- Sr$_{x}$Pb$_{1-x}$SnO$_{3}$ (x = 0.5)/SrHfO$_{3}$ interface, strained to SrTiO$_{3}$ (001): an ML model of a dielectric-dependent hybrid+SOC (remark: this method failed a lab check) conduction band offset (second layer relative to the first layer) 1.93 eV
- K$_{x}$Na$_{1-x}$TaO$_{3}$ (x = 0.5)/SrTiO$_{3}$ interface, strained to Sr$_{0.5}$Pb$_{0.5}$HfO$_{3}$ (001): an ML model of a dielectric-dependent hybrid+SOC (remark: this method failed a lab check) conduction band offset (second layer relative to the first layer) -0.15 eV
- K$_{x}$Ag$_{1-x}$NbO$_{3}$ (x = 0.5)/KNbO$_{3}$ interface, strained to SrZr$_{0.25}$Sn$_{0.75}$O$_{3}$ (001): an ML model of a dielectric-dependent hybrid+SOC (remark: this method failed a lab check) conduction band offset (second layer relative to the first layer) -0.05 eV
- β-Ga2O3/β-Al0.75In0.5Ga0.75O3 on β-Al0.25In0.5Ga1.25O3(010): an ML model of a dielectric-dependent hybrid+SOC (remark: this method failed a lab check) conduction band offset (second layer relative to the first layer) 0.11 eV
- LaGaO$_{3}$/PbHfO$_{3}$ interface, strained to AgNbO$_{3}$ (001): an ML model of a dielectric-dependent hybrid+SOC (remark: this method failed a lab check) conduction band offset (second layer relative to the first layer) -1.61 eV
- SrSnO$_{3}$/KNb$_{x}$Sb$_{1-x}$O$_{3}$ (x = 0.5) interface, strained to SrTiO$_{3}$ (001): an ML model of a dielectric-dependent hybrid+SOC (remark: this method failed a lab check) conduction band offset (second layer relative to the first layer) 0.32 eV
- Ca0.5Pb0.5TiO3/NaNbO3 on BiScO3(001): an ML model of a dielectric-dependent hybrid+SOC (remark: this method failed a lab check) conduction band offset (second layer relative to the first layer) -0.32 eV
- Ca$_{x}$Pb$_{1-x}$HfO$_{3}$ (x = 0.5)/La$_{0.5}$Bi$_{0.5}$In$_{0.5}$Y$_{0.5}$O$_{3}$ interface, strained to Ba$_{0.5}$Ca$_{0.5}$ZrO$_{3}$ (001): an ML model of a dielectric-dependent hybrid+SOC (remark: this method failed a lab check) conduction band offset (second layer relative to the first layer) -0.42 eV
- β-(Al$_{x}$Ga$_{1-x}$)$_{2}$O$_{3}$ (x = 0.375)/β-Al$_{1.5}$In$_{0.25}$Ga$_{0.25}$O$_{3}$ interface, strained to β-AlGaO$_{3}$ (010): an ML model of a dielectric-dependent hybrid+SOC (remark: this method failed a lab check) conduction band offset (second layer relative to the first layer) 0.14 eV
- LaYO3/PbZr0.75Ti0.25O3 on PrScO3(001): an ML model of a dielectric-dependent hybrid+SOC (remark: this method failed a lab check) conduction band offset (second layer relative to the first layer) -2.87 eV
- Ba$_{x}$Pb$_{1-x}$HfO$_{3}$ (x = 0.5)/KNbO$_{3}$ interface, strained to Sr$_{0.5}$Ba$_{0.5}$TiS$_{3}$ (001): an ML model of a dielectric-dependent hybrid+SOC (remark: this method failed a lab check) conduction band offset (second layer relative to the first layer) -1.64 eV
- K$_{x}$Na$_{1-x}$SbO$_{3}$ (x = 0.5)/NaSbO$_{3}$ interface, strained to PbHfO$_{3}$ (001): an ML model of a dielectric-dependent hybrid+SOC (remark: this method failed a lab check) conduction band offset (second layer relative to the first layer) 0.43 eV
- NaNbO3/Sr0.5Pb0.5Zr0.75Ti0.25O3 on K0.5Ag0.5TaO3(001): an ML model of a dielectric-dependent hybrid+SOC (remark: this method failed a lab check) conduction band offset (second layer relative to the first layer) 1.13 eV
- KTa0.25Nb0.75O3/KNbO3 on BaSn0.75Ge0.25O3(001): an ML model of a dielectric-dependent hybrid+SOC (remark: this method failed a lab check) conduction band offset (second layer relative to the first layer) -0.06 eV
- SrHfO3/YLuO3 heterojunction on a (001) BiAl0.25Sc0.75O3 substrate: an ML model of a dielectric-dependent hybrid+SOC (remark: this method failed a lab check) conduction band offset (second layer relative to the first layer) 0.97 eV
- PbSnO3/Sr0.5Ca0.5Sn0.5Ti0.5O3 on YScO3(001): an ML model of a dielectric-dependent hybrid+SOC (remark: this method failed a lab check) conduction band offset (second layer relative to the first layer) 1.12 eV
- LaAl0.75Sc0.25O3/SrHf0.5Ge0.5O3 on SrTiO3(001): an ML model of a dielectric-dependent hybrid+SOC (remark: this method failed a lab check) conduction band offset (second layer relative to the first layer) 0.63 eV
- YAl$_{x}$Lu$_{1-x}$O$_{3}$ (x = 0.25)/SrSnO$_{3}$ interface, strained to CaTiO$_{3}$ (001): an ML model of a dielectric-dependent hybrid+SOC (remark: this method failed a lab check) conduction band offset (second layer relative to the first layer) -2.85 eV
- β-(Al$_{x}$Ga$_{1-x}$)$_{2}$O$_{3}$ (x = 0.375)/β-(Al$_{x}$Ga$_{1-x}$)$_{2}$O$_{3}$ (x = 0.75) interface, strained to β-Ga$_{2}$O$_{3}$ ($\bar{2}$01): an ML model of a dielectric-dependent hybrid+SOC (remark: this method failed a lab check) conduction band offset (second layer relative to the first layer) 0.63 eV
- β-(Al$_{x}$Ga$_{1-x}$)$_{2}$O$_{3}$ (x = 0.25)/β-(Al$_{x}$Ga$_{1-x}$)$_{2}$O$_{3}$ (x = 0.625) interface, strained to β-Al$_{0.75}$Ga$_{1.25}$O$_{3}$ (010): an ML model of a dielectric-dependent hybrid+SOC (remark: this method failed a lab check) conduction band offset (second layer relative to the first layer) 0.85 eV
- β-Al$_{x}$In$_{1-x}$GaO$_{3}$ (x = 0.5)/β-(Al$_{x}$Lu$_{1-x}$)$_{2}$O$_{3}$ (x = 0.625) interface, strained to β-Ga$_{2}$O$_{3}$ (010): an ML model of a dielectric-dependent hybrid+SOC (remark: this method failed a lab check) conduction band offset (second layer relative to the first layer) 2.13 eV
- β-Al$_{1.25}$In$_{0.25}$Ga$_{0.5}$O$_{3}$/β-AlIn$_{x}$Ga$_{1-x}$O$_{3}$ (x = 0.25) interface, strained to β-Al$_{0.25}$Ga$_{1.75}$O$_{3}$ (010): an ML model of a dielectric-dependent hybrid+SOC (remark: this method failed a lab check) conduction band offset (second layer relative to the first layer) -0.14 eV
- LaLuO3/KTaO3 on La0.5Bi0.5In0.5Y0.5O3(001): an ML model of a dielectric-dependent hybrid+SOC (remark: this method failed a lab check) conduction band offset (second layer relative to the first layer) -3.28 eV
- KNbO$_{3}$/Ba$_{0.5}$Sr$_{0.5}$Zr$_{0.75}$Sn$_{0.25}$O$_{3}$ interface, strained to NdScO$_{3}$ (001): an ML model of a dielectric-dependent hybrid+SOC (remark: this method failed a lab check) conduction band offset (second layer relative to the first layer) 2.72 eV